A fitted model's guesses for possibly hypothetical materials

With ML-r²SCAN with HSE06 band edges, we obtain for the interface between ScPd and ZnTe(001) (remark: this method failed a lab check) a φBn of 0.90 eV.
With ML-r²SCAN with HSE06 band edges, we obtain for the interface between Pd₅B₂ and BeTe(001) (remark: this method failed a lab check) a φBn of 1.84 eV.
Calculations on the interface between V₃B₂ and InAlAs₂(001) with ML-r²SCAN with HSE06 band edges (remark: this method failed a lab check) yield a φBn of 0.57 eV.
With ML-r²SCAN with HSE06 band edges, we obtain for the interface between ScAu and O-terminated diamond(110) (remark: this method failed a lab check) a φBn of 3.66 eV.
With ML-r²SCAN with HSE06 band edges, we obtain for the interface between YSi and AlN(000-1) (remark: this method failed a lab check) a φBn of 2.70 eV.
With ML-r²SCAN with HSE06 band edges, we obtain for the interface between VPd₂ and InAlP₂(001) (remark: this method failed a lab check) a φBn of 1.12 eV.
Calculations on the interface between NiP and diamond(001) with ML-r²SCAN with HSE06 band edges (remark: this method failed a lab check) yield a φBn of 4.44 eV.
With ML-r²SCAN with HSE06 band edges, we obtain for the interface between Au₂Ga and Si(001) (remark: this method failed a lab check) a φBn of 0.69 eV.
Calculations on the interface between Pd₅In₃ and AlGaN₂(10-10) with ML-r²SCAN with HSE06 band edges (remark: this method failed a lab check) yield a φBn of 2.28 eV.
Calculations on the interface between RhPb and Si(111), with segregated Al with ML-r²SCAN with HSE06 band edges (remark: this method failed a lab check) yield a φBn of 0.61 eV.
Calculations on the interface between Hf₄CuSi₄ and β-Ga₂O₃(100) with ML-r²SCAN with HSE06 band edges (remark: this method failed a lab check) yield a φBn of 0.11 eV.
Calculations on the interface between InP₃ and 4H-SiC(0001) with ML-r²SCAN with HSE06 band edges (remark: this method failed a lab check) yield a φBn of 0.77 eV.
Calculations on the interface between NbPt₂ and ZnTe(001) with ML-r²SCAN with HSE06 band edges (remark: this method failed a lab check) yield a φBn of 1.42 eV.
Calculations on the interface between ZrSi and N-terminated diamond(110) with ML-r²SCAN with HSE06 band edges (remark: this method failed a lab check) yield a φBn of 2.78 eV.
With ML-r²SCAN with HSE06 band edges, we obtain for PdSn3 on BAs(001) (remark: this method failed a lab check) a φBn of 1.32 eV.
With ML-r²SCAN with HSE06 band edges, we obtain for the interface between YIn and InGaP₂(110) (remark: this method failed a lab check) a φBn of 0.67 eV.
Calculations on the interface between ZrN and c-BN(110) with ML-r²SCAN with HSE06 band edges (remark: this method failed a lab check) yield a φBn of 2.78 eV.
With ML-r²SCAN with HSE06 band edges, we obtain for the interface between ErPt₂ and c-BN(001) (remark: this method failed a lab check; 4f levels left out) a φBn of 3.85 eV.
With ML-r²SCAN with HSE06 band edges, we obtain for the interface between AuIn₂ and β-Ga₂O₃(-201) (remark: this method failed a lab check) a φBn of 0.50 eV.
Calculations on Ta5Si3 on AlGaN2(000-1) with ML-r²SCAN with HSE06 band edges (remark: this method failed a lab check) yield a φBn of 1.46 eV.
With ML-r²SCAN with HSE06 band edges, we obtain for the interface between SrSi and GaN(000-1) (remark: this method failed a lab check) a φBn of 1.29 eV.
With ML-r²SCAN with HSE06 band edges, we obtain for the interface between TaC and 6H-SiC(0001) (remark: this method failed a lab check) a φBn of 0.05 eV.
Calculations on Be5Au on AlN(000-1) with ML-r²SCAN with HSE06 band edges (remark: this method failed a lab check) yield a φBn of 1.96 eV.
With ML-r²SCAN with HSE06 band edges, we obtain for the interface between NbN and Ga₂AsP(001) (remark: this method failed a lab check) a φBn of 1.18 eV.
Calculations on the interface between Ti₅Sn₃ and AlN(10-10) with ML-r²SCAN with HSE06 band edges (remark: this method failed a lab check) yield a φBn of 2.36 eV.
Calculations on the interface between Ni and AlGaN₂(0001) with ML-r²SCAN with HSE06 band edges (remark: this method failed a lab check) yield a φBn of 2.37 eV.
With ML-r²SCAN with HSE06 band edges, we obtain for the interface between YIr₂ and CdTe(001) (remark: this method failed a lab check) a φBn of 0.20 eV.
With ML-r²SCAN with HSE06 band edges, we obtain for the interface between ScSn₂ and ZnS(001) (remark: this method failed a lab check) a φBn of 0.83 eV.
With ML-r²SCAN with HSE06 band edges, we obtain for the interface between Ti₂Cu₃ and AlN(000-1) (remark: this method failed a lab check) a φBn of 1.76 eV.
Calculations on TaSn2 on InAlAs2(110) with ML-r²SCAN with HSE06 band edges (remark: this method failed a lab check) yield a φBn of 0.66 eV.
Calculations on the interface between Ti₃AlC₂ and CdS(10-10) with ML-r²SCAN with HSE06 band edges (remark: this method failed a lab check) yield a φBn of 0.08 eV.
With ML-r²SCAN with HSE06 band edges, we obtain for CaGe2 on AlGaN2(10-10) (remark: this method failed a lab check) a φBn of 1.86 eV.